crystal  space group  theory  estimated band gap [eV]
Ta2CoRuCu2  P-1  ML-r2SCAN  0.0